Estimates, from a fitted model

# ML-estimated bandgap [eV]; ML-estimated total thermal conductivity [W m⁻¹ K⁻¹]
CsCa0.94Tm0.06I3: 4.90 0.55
CaZrO0.4S2.6: 2.37 1.66
CrO3Sb: 1.98 3.18
CuSrTe3Y: 1.38 1.14
Ge0.92Si0.08Se [Fm-3m]: 1.02 1.20
Co2HfSe4: 0.47 1.67
Cu2ZnSn0.4Si0.6S4: 2.17 1.95
AlSe6Y3: 2.30 1.19
AlNaS4Si: 4.18 1.87
Na3CaMnN3: 1.02 3.55
CrNaO10S4: 2.65 1.87
Cu2K2PSe4: 2.18 0.87
Ba9Ge2S18Sb2: 2.48 0.72
Sb3I0.5Cl0.5O4: 2.73 1.18
Ge3InNaSe8: 2.22 0.70
Lu2Te4Zn: 0.97 1.30
In2Ag2SiS6: 2.41 0.72
CrSnSe3: 0.68 1.64
K0.4Tl0.6SbP2S6: 2.42 0.80
BiSBr0.94Cl0.06: 1.91 0.75
PtSn0.6Ga0.4Se: 0.66 2.47
Cu2Zn0.91Cd0.09GeS4: 2.15 2.91
Na2Mn0.4HgGe1.6Te6: 0.97 0.54
AlGa0.94Cu0.06As2: 1.79 10.8